Estimates for ideal, clean interfaces

NbSe2 (0001) [P63/mmc]/AuZn (110) [Pm-3m]
functional: ML-predicted r2SCAN+rVV10
work of separation (WoS): 0.9 J/m^2

ZrRh3 (111) [Pm-3m]/GaF3 (0001) [R-3c]
functional: ML-predicted r2SCAN+rVV10
remark: this method failed a lab check: work of separation
work of separation (WoS): 2.2 J/m^2

CrB4 (101) [Pnnm]/LuMg (110) [Pm-3m]
functional: ML-predicted r2SCAN+rVV10
work of separation (WoS): 3.3 J/m^2

Lu2SiO5 (10-1) [C2/c]/ScNiBi (110) [F-43m]
functional: ML-predicted r2SCAN+rVV10
work of separation (WoS): 1 J/m^2